Approximate values: calculated results with some random noise added.

For B for Si in the film (site 11, with 7 Ti and 2 Si as neighbours) at a contact of amorphous Ti0.50Si0.50 on Si, sample 7, the Φ<sub>Bn</sub> shift expected from approximate r2SCAN (VASP, relaxed, k points: 4) is -0.14 eV.
The table lists the approximate HSE06+SOC Φ<sub>Bn</sub> shift for the In_Ge substitutional defect with 1 Ti, 1 Ge and 3 Si nearest neighbors at site 4 in plane 3 of Si<sub>0.5</sub>Ge<sub>0.5</sub>/a-Ti<sub>0.33</sub>(Si,Ge)0.67 interface sample 4 as about 0.5 eV.
The approximate r2SCAN (VASP, relaxed, spin orbit: False) result for the Φ<sub>Bn</sub> shift of sample 3 of the Si<sub>0.5</sub>Ge<sub>0.5</sub>/amorphous Ti<sub>0.33</sub>(Si,Ge)0.67 junction with In in place of Si at film site 1 (neighboring atoms: 2 Ge and 2 Si) is about 0.22 eV.
For reference, the approximate HSE06+SOC Φ<sub>Bn</sub> shift for C for Si in plane 1 (site 3, with 2 Ti and 3 Si as neighbours) at a contact of amorphous Ti0.50Si0.50 on Si, sample 4 is -0.14 eV.
Next is interstitial Al in the amorphous film of an a-Mo<sub>0.33</sub>Si<sub>0.67</sub>/Si contact (site 2, 1 Mo and 5 Si neighbors, sample 3), where approximate HSE06+SOC puts the Φ<sub>Bn</sub> shift at 0.1 eV.
At the approximate HSE06+SOC level, the Φ<sub>Bn</sub> shift for As for Si in plane 2 (site 1, with 4 Si as neighbours) at a contact of amorphous Ti0.50Si0.50 on Si, sample 14 is -0.21 eV.
Question: For the As-for-Ge substitution at plane 2, site 2 (4-fold coordinated by Ge) in a-Ti<sub>0.50</sub>Ge<sub>0.50</sub>-on-Ge contact sample 1, what is the Φ<sub>Bn</sub> shift in approximate HSE06 (VASP, unrelaxed)? Answer: about -0.32 eV.
The Φ<sub>Bn</sub> shift obtained with approximate r2SCAN (VASP, relaxed) for the P-on-Ge defect in atomic layer 2 (site 3, next to 2 Ge and 2 Si atoms) of the Si<sub>0.5</sub>Ge<sub>0.5</sub>/amorphous Ti<sub>0.50</sub>(Si,Ge)0.50 junction, wide sample 1 is about -0.1 eV.
We consider substitutional Sn on Si site 4 (7 Ti and 3 Si neighbors) in the film of the amorphous Ti<sub>0.50</sub>Si<sub>0.50</sub>/Si contact (sample 3), for which the approximate r2SCAN (VASP, relaxed) Φ<sub>Bn</sub> shift is about -0.1 eV.
In the approximate r2SCAN (VASP, relaxed, k points: 6, spin orbit: False) description of the Sb-for-Si substitution at plane 5, site 3 (4-fold coordinated by Si) in a-Ni<sub>0.50</sub>Si<sub>0.50</sub>-on-Si contact sample 4, the Φ<sub>Bn</sub> shift is -1.26 eV.
The approximate r2SCAN (VASP, relaxed, spin orbit: False) number for the Φ<sub>Bn</sub> shift of the In-for-Si substitution in layer 1 of a-Ti<sub>0.50</sub>(Si,Ge)0.50/Si<sub>0.5</sub>Ge<sub>0.5</sub> interface sample 7 (site 1, NN: 2 Ge + 2 Si) is about 0.4 eV.
The approximate r2SCAN (VASP, relaxed) value of the Φ<sub>Bn</sub> shift for the Al_Ge substitutional defect with 1 Ti, 1 Ge and 3 Si nearest neighbors at site 4 in plane 3 of Si<sub>0.5</sub>Ge<sub>0.5</sub>/a-Ti<sub>0.33</sub>(Si,Ge)0.67 interface sample 4 is about 0.43 eV.
Turning to the C-for-Si substitution in layer 2 of a-Ti<sub>0.62</sub>(Si,Ge)0.38/Si<sub>0.5</sub>Ge<sub>0.5</sub> interface sample 1 (site 1, NN: 2 Ge + 2 Si), the approximate HSE06+SOC Φ<sub>Bn</sub> shift amounts to 0.2 eV.
